* Mg2Zn4In3P3N12 (P3m1): ML-r2SCAN electronic part of the relative permittivity at the r²SCAN level 5.55
* La2Pd3Ag (Pnma): ML-r2SCAN G 21.5 GPa
* monoclinic AlMg<sub>2</sub>N<sub>4</sub>V (Pc): ML-r2SCAN static dielectric constant ε<sub>0</sub> 10.7
* trigonal MoSSe (P-3m1), N<sub>S</sub> center: an ML model of the study of a defect (r2SCAN+rVV10, against HSE06's band edges) (remark: further charges may be stable) defect formation energy E<sub>f</sub> (E<sub>F</sub> at midgap, most favorable chemical potentials) 1.21 eV
* melt-quenched amorphous HfO<sub>2</sub>–Y<sub>2</sub>O<sub>3</sub>–SiO<sub>2</sub> (44.6 mol% HfO<sub>2</sub>, 20.5 mol% Y<sub>2</sub>O<sub>3</sub>, 34.9 mol% SiO<sub>2</sub>): ML-r2SCAN+rVV10 (remark: a learned potential made the glass) gravimetric density 6.04 g/cm^3
* triclinic BaCr<sub>8</sub>O<sub>32</sub>Sr<sub>7</sub> (P1), (1 1 2) surface plane, from the bulk band edges: ML-HSE06 ionization potential 8.34 eV
* monoclinic AsBaO<sub>6</sub>V (P2<sub>1</sub>/c): ML-r2SCAN effective mass of a hole (m*<sub>h</sub>) 6.3 m₀
* interface between crystalline HfWN<sub>2</sub> and a-Al<sub>2</sub>O<sub>3</sub>, with 2 O/nm² at the interface: ML-r2SCAN (remark: a learned potential made the glass; this method failed a lab check) effective work function (EWF) 4.14 eV